Estimated by a model fitted to DFT

Crystal  Symmetry  Case  Method  Remark  Result
SiC  No. 216  vacancy-mediated niobium diffusion on the carbon sublattice, 3C, q = 0  ML-predicted r2SCAN meta-GGA  -  migration barrier 5.63 eV
ZnGaInO$_{4}$  No. 10  (Ge$_{Zn}$ + V$_{Ga}$) complex, alloy in an ordered configuration  surrogate HSE06 hybrid DFT  -  binding energy (positive if they attract) (Ge_Zn(+2) + v_Ga(0) → Ge_Zn–v_Ga(+2)) 0.4 eV
AlLaO$_{3}$  No. 167  Lu$_{i}$ migration, rhombohedral, q = +3  ML-predicted r2SCAN meta-GGA  -  migration barrier 2.26 eV
zinc-blende ZnS  -  (C$_{Zn}$ + K$_{i}$) complex  estimated HSE06 hybrid DFT  -  binding energy (positive if they attract) (C_Zn(+2) + K_i(+1) → C_Zn–K_i(+3)) -0.28 eV
β-Si$_{3}$N$_{4}$  -  (In$_{Si}$ + H$_{i}$) complex  ML-predicted HSE06 hybrid DFT  shallow levels aren't counted  transition level above valence band (0/-2) 4 eV
α-SnO  No. 129  (F$_{O}$ + Fe$_{i}$) complex  ML-HSE06 hybrid DFT  -  binding energy (positive if they attract) (between neutral defects) 0.12 eV
diamond cubic Si  Fd-3m  As on Si's site next to interstitial Na  ML-HSE06 hybrid DFT  -  binding energy (positive if they attract) (As_Si(+1) + Na_i(+1) + 2 e⁻ → As_Si–Na_i(0)) 0.09 eV
GeO$_{2}$  No. 136  I$_{i}$ migration, rutile, q = +1  estimated r2SCAN meta-GGA  -  migration barrier 0.94 eV
baddeleyite-type HfO$_{2}$  -  (Mn$_{Hf}$ + W$_{Hf}$) complex  ML-HSE06 hybrid DFT  -  binding energy (positive if they attract) (between neutral defects) 2.6 eV
α-Al2O3  R-3c  Si on Al's site next to interstitial Fe  ML-HSE06 hybrid DFT  shallow levels aren't counted  transition level above valence band (+4/+3) 1.05 eV
c-In$_{2}$O$_{3}$  -  (Mo$_{In}$ + Fe$_{i}$) complex  ML-predicted HSE06 hybrid DFT  shallow levels aren't counted  transition level above valence band (+4/+3) 1.02 eV
wurtzite GaN  P63mc  C on Ga's site next to interstitial F  surrogate HSE06 hybrid DFT  shallow levels aren't counted  transition level below conduction band (+2/+1) 2.74 eV
2H-WSe2  P63/mmc  interstitial Cu next to interstitial O  estimated HSE06 hybrid DFT  -  binding energy (positive if they attract) (Fermi level at the conduction band's bottom) 0.87 eV
monoclinic ZrO$_{2}$  No. 14  (Be$_{Zr}$ + In$_{Zr}$) complex  ML-HSE06 hybrid DFT  shallow levels aren't counted  transition level above valence band (0/-1) 1.05 eV
β-Ga$_{2}$O$_{3}$  -  (Al$_{Ga}$ + Ta$_{Ga}$) complex  ML-estimated HSE06 hybrid DFT  -  binding energy (positive if they attract) (Al_Ga(0) + Ta_Ga(+2) → Al_Ga–Ta_Ga(+2)) 0.03 eV
diamond-cubic Ge  -  (Au$_{Ge}$ + Li$_{i}$) complex  estimated HSE06 hybrid DFT  shallow levels aren't counted  transition level above valence band (-1/-2) 0.73 eV
cubic Y2O3  Ia-3  Sn on Y's site next to interstitial H  estimated HSE06 hybrid DFT  shallow levels aren't counted  transition level above valence band (+2/0) 3.04 eV
HfSiO$_{4}$  No. 141  (B$_{Hf}$ + La$_{Hf}$) complex  ML-HSE06 hybrid DFT  shallow levels aren't counted  transition level above valence band (0/-1) 1.26 eV
hexagonal La$_{2}$O$_{3}$  -  (Cl$_{O}$ + Si$_{La}$) complex  ML-predicted HSE06 hybrid DFT  shallow levels aren't counted  transition level above valence band (+2/0) 4.55 eV
rutile SnO2  P42/mnm  Hf on Sn's site next to Sb on Sn's site  surrogate HSE06 hybrid DFT  -  binding energy (positive if they attract) (Fermi level at the conduction band's bottom) 0.07 eV
ZB InP  -  (La$_{In}$ + P$_{In}$) complex  ML-estimated HSE06 hybrid DFT  -  binding energy (positive if they attract) (Fermi level at the conduction band's bottom) 0.37 eV
h-BN  -  (Li$_{B}$ + V$_{B}$) complex  estimated HSE06 hybrid DFT  -  binding energy (positive if they attract) (Li_B(-2) + v_B(-1) → Li_B–v_B(-3)) -0.01 eV
wurtzite AlN  No. 186  (Lu$_{Al}$ + Mn$_{i}$) complex  ML-HSE06 hybrid DFT  -  binding energy (positive if they attract) (Fermi level at the conduction band's bottom) 0.63 eV
Sc$_{2}$O$_{3}$  No. 206  Pd$_{i}$ migration, bixbyite, q = 0  ML-predicted HSE06 hybrid DFT  -  migration barrier 0.98 eV